* In3GaSn2Pd5 (Cc): ML-DFT-PBEsol modulus of rigidity 37.1 GPa
* TiPSe (2L): ML-r2SCAN+rVV10 (remark: this method failed a lab check) separation work 0.420 J/m^2
* amorphous Si₀.₆₂La₀.₃₈O₁.₈₁: an ML model of a learned potential mass density ρm 3.95 g/cm3
* single-layer WSSe (Se side down) supported on TiN(110): ML-r2SCAN+rVV10 work of adhesion W_adh for rigid separation 0.95 J/m^2
* monolayer WSi2N4 on Zn(0001): ML-r2SCAN+rVV10 with HSE06 band edges (remark: this method failed a lab check) electron barrier height 0.96 eV
* TlPbI₃ (Cmcm): ML-r2SCAN and r2SCAN+rVV10 ion-clamped dielectric constant 6.09
* CaMg₁₄Sn (Amm2): ML-DFT-r2SCAN electron-phonon resistivity at 300 K 17.1 uOhm cm
* ordered Cd₀.₈Zn₀.₂Se (I4̄m2), vacant Se site, at the allowed chemical potentials that minimize its formation energy: ML-r2SCAN+rVV10 with HSE06 band edges (remark: further charges may be stable) formation energy (EF = Eg/2) 1.17 eV